Surrogate-model predictions

Ag on Ga's site next to Ga on Sb's site in zinc-blende GaSb was studied in ML-HSE06, where its binding energy (positive if they attract) (Fermi level at the conduction band's bottom) equals -0.55 eV. F at a site normally held by Te and As occupying one Te site on neighbouring sites in zinc-blende CdTe was studied in estimated HSE06, where its binding energy at E_F = mid-gap equals 0.45 eV. Within surrogate HSE06, nitrogen on the oxygen site beside an aluminum atom occupying a zinc site in wurtzite ZnO is found to have an energy lowering upon pairing, Al_Zn(+1) + N_O(0) → Al_Zn–N_O(+1) of 0.03 eV. Within ML-HSE06, Al occupying one Zn site and a single K interstitial on neighbouring sites in InGaZnO4 [P2/m] (an ordered alloy) is found to have a binding energy associated with Al_Zn(+1) + K_i(+1) → Al_Zn–K_i(+2) of -0.37 eV. B on Al's site next to interstitial K in wurtzite AlN was studied in ML-HSE06, where its binding energy of the -1 complex equals 1.04 eV. Li at a site normally held by Ga immediately neighbouring the Ga interstitial in beta-Ga2O3 was studied in surrogate HSE06, where its pair binding energy for a Fermi level at mid-gap equals 4.16 eV. Within ML-estimated HSE06, Br on O's site next to interstitial K in monoclinic HfO2 [P21/c] is found to have a binding energy (positive if they attract) (Br_O(+3) + K_i(+1) → Br_O–K_i(+4)) of -0.38 eV. A vacancy left by a missing O atom paired with P at a site normally held by La at nearest-neighbour distance in hexagonal La2O3 was studied in ML-predicted HSE06, where its binding energy (positive if they attract) (between neutral defects) equals 0.71 eV. Ta replacing a Si atom beside P replacing a Si atom in β-Si3N4 was studied in surrogate HSE06, where its energy lowering upon pairing, P_Si(-1) + Ta_Si(-1) → P_Si–Ta_Si(-2) equals 1.54 eV. Na on Ga's site next to interstitial Be in zinc-blende GaAs was studied in ML-HSE06, where its binding energy for Na_Ga(-2) + Be_i(+2) → Na_Ga–Be_i(0) equals 1.87 eV. Sc at a site normally held by Si and substitutional Pt on the Si site on neighbouring sites in diamond cubic Si was studied in ML-estimated HSE06, where its binding energy (positive if they attract) (Pt_Si(+1) + Sc_Si(0) → Pt_Si–Sc_Si(+1)) equals 1.47 eV. Within ML-predicted HSE06, a complex of H at an interstitial site and the Sb-on-Al substitution at nearest-neighbour separation in α-Al2O3 is found to have a pair binding energy at total charge +3 of -0.76 eV.